Sc3Hf2Sn3 (Cmcm); ML-DFT (r2SCAN); largest principal plasma frequency: 2.34 eV
Sc2Cu3Li (P6_3/mmc); ML-DFT (r2SCAN); electrical resistivity times electron MFP: 12.3 ×10⁻¹⁶ Ω m²
PrBiOSe2 (P4/nmm); ML-r2SCAN+D4; V/N: 24.6 Å³ per atom
cubic BaO(100) grown on cubic Ca2Nb2O7(110); ML-r2SCAN+rVV10 with HSE06 band edges; CBM of BaO relative to Ca2Nb2O7: 0.60 eV
Hf2NbRu5Si2 (P-42m); ML-DFT (r2SCAN); reflectance at 450 nm: 53.2 %
YSnGa (P-6m2); ML-DFT (r2SCAN); reflectance at 650 nm: 58.4 %
Na2Sn2O3 (R-3m); ML-r2SCAN+rVV10; estimated smallest valence-to-conduction band separation at the same k-point: 1.29 eV
BaPt4Ga6 (P-6m2); ML-DFT (r2SCAN); V/N: 17.9 Å³ per atom
TlBaF3 (P2_1/m); ML-r2SCAN+rVV10 shifted to the HSE06 gap; zero-frequency electronic birefringence Δn(0): 0.037
ordered Mg0.5Zn0.5Se (Pmn2_1); ML-HSE06, of the electrons alone, at long wavelengths; refractive index: 2.24
Ni7N (C2/m); ML-DFT (r2SCAN); V/N: 10.18 Å³ per atom
Nd5Co19B6 (P6/mmm); ML-DFT (r2SCAN); largest principal plasma frequency: 2.27 eV
PdSn2P2 (R-3m); ML-r2SCAN+rVV10; lowest unscreened intraband plasma energy over electric-field directions: 4.25 eV
Ba5Te5S2 (C2/m); ML-r2SCAN+rVV10; elastic modulus c13: 21 GPa
UNi2Ga2 (P4/nmm); ML-DFT (r2SCAN); lowest unscreened intraband plasma energy over electric-field directions: 2.21 eV
aluminogermanate sodalite Li4Al3Ge3O12Cl; ML-r2SCAN shifted to the HSE06 gap; coefficient of direct absorption for 589 nm light: 0.0 per μm